formula	symmetry	system	theory	surface energy per unit area [J/m2]
(201)-oriented C8H6CdClN3O3S surface	P2_1, no. 4	-	ML-r2SCAN+rVV10	0.25
Zr2Be4H3	P6/mmm	(30-31) surface	ML-r²SCAN	2.08
(1-10)-oriented C17H16Cl3N3O surface	P-1, no. 2	-	ML-r²SCAN	0.05
(01-15)-oriented AsBa2Cu2Si2 surface	R-3m, no. 166	-	ML-r2SCAN+rVV10	0.75
(111)-oriented Ba11C60Ga9 surface	Cm, no. 8	-	ML-r²SCAN	0.61
(111)-oriented BCl4In surface	Pnna, no. 52	-	ML-r²SCAN	0.05
(151)-oriented InPt5 surface	Cmmm, no. 65	-	ML-r2SCAN+rVV10	1.96
(101)-oriented Al20La12O47Te surface	P1, no. 1	-	ML-r²SCAN	1.27
(112)-oriented In2LaNi12P4RuY2 surface	P-4m2, no. 115	-	ML-r²SCAN	1.49
(20-1)-oriented GaSnYb2 surface	P2_1/m, no. 11	-	ML-GGA-PBEsol	0.90
(11-20)-oriented GeIn2Se surface	R3m, no. 160	-	ML-r2SCAN+rVV10	0.60
Bi4V2O11	P-1	(110) surface	ML-r²SCAN	0.41